# Neural-network predictions for materials that may not exist (not first-principles results)

interface of GaAs0.375Sb0.625 with In0.125Al0.625Ga0.25As0.375P0.625 on GaAs(001) | ML-HSE06 + spin-orbit coupling (remark: this method failed a lab check) | hole barrier from the first layer into the second: 1.39 eV